Rough figures, taken from calculations and perturbed at random.

Entry for a nearest-neighbor Sn_{In}–Si_{Ga} pair in CuAu-I ordered InGaAs2 (alloy in an ordered configuration): approximate HSE06 hybrid DFT binding energy (positive means attraction) for n-type limit, E_F = E_c = about -0.12 eV.
Based on approximate HSE06 hybrid DFT, the binding energy (positive means attraction) for C_{N}⁻ + Ga_{i}³⁺ → (C_{N}–Ga_{i})²⁺ for a nearest-neighbor Ga_{i}–C_{N} pair in wurtzite gallium nitride is estimated at about 2.37 eV.
We report the approximate HSE06 hybrid DFT binding energy (positive means attraction) for Si_{B}⁺ + V_{N}⁰ → (Si_{B}–V_{N})⁺ for Si on B's site next to a vacancy of N in h-BN (P63/mmc) as 2.9 eV.
[approximate HSE06 hybrid DFT] The binding energy (positive means attraction) for Ba_{Hf}²⁻ + W_{Hf}²⁺ → (Ba_{Hf}–W_{Hf})⁰ for Ba on Hf's site next to W on Hf's site in monoclinic HfO2 (P21/c) is about 1.3 eV.
Density functional theory with approximate HSE06 hybrid DFT puts the binding energy (positive means attraction) for S_{N}⁺ + V_{B}⁻ → (S_{N}–V_{B})⁰ for a nearest-neighbor V_{B}–S_{N} pair in c-boron nitride (remark: S_N–v_B(0) has rearranged away from the named sites) at about 4.12 eV.
For a nearest-neighbor C_{O}–Al_{Si} pair in alpha-quartz silica (remark: Al_Si–C_O(0) has rearranged away from the named sites), the binding energy (positive means attraction) for Al_{Si}⁻ + C_{O}⁺ → (Al_{Si}–C_{O})⁰ at the approximate HSE06 hybrid DFT level of theory is 1.77 eV.
The table lists the approximate PBE0 binding energy (positive means attraction) for Zr_{Sc}⁺ + H_{i}⁺ → (Zr_{Sc}–H_{i})²⁺ for Zr on Sc's site next to interstitial H in cubic Sc2O3 (Ia-3) as -0.4 eV.
Modelling F on O's site next to Si on Hf's site in monoclinic HfO2 (P21/c) (remark: some electrons of Si_Hf(-2) may be the host's own) with approximate HSE06 hybrid DFT, one finds that the binding energy (positive means attraction) for n-type limit, E_F = E_c is about 0.25 eV.
The approximate HSE06 hybrid DFT prediction for the binding energy (positive means attraction) for V_{Zn}²⁻ + V_{Zn}⁻ → (V_{Zn}–V_{Zn})³⁻ of a nearest-neighbor V_{Zn}–V_{Zn} pair in zinc-blende ZnS (F-43m) (remark: v_Zn–v_Zn can rearrange into a lower defect) is 0.0 eV.
Estimated binding energy (positive means attraction) for Li_{Ga}⁰ + O_{N}⁺ → (Li_{Ga}–O_{N})⁺ for a nearest-neighbor O_{N}–Li_{Ga} pair in wurtzite gallium nitride (approximate HSE06 hybrid DFT): 0.65 eV.
Approximate HSE06 hybrid DFT puts the binding energy (positive means attraction) for Ca_{Hf}⁰ + Sr_{Hf}²⁻ → (Ca_{Hf}–Sr_{Hf})²⁻ for Ca on Hf's site next to Sr on Hf's site in monoclinic HfO2 (P21/c) (remark: the host may rearrange around Ca_Hf–Sr_Hf(-2); the host may rearrange around Ca_Hf(0)) at 1.46 eV.
Our approximate HSE06 hybrid DFT estimate of the binding energy (positive means attraction) for p-type limit, E_F = E_v for a nearest-neighbor S_{Si}–Pt_{Si} pair in diamond cubic silicon (Fd-3m) is about 1.5 eV.
Approximate PBE0 | a nearest-neighbor N_{O}–F_{O} pair in cubic yttria | binding energy (positive means attraction) for F_{O}⁺ + N_{O}²⁺ → (F_{O}–N_{O})³⁺ | about -0.36 eV
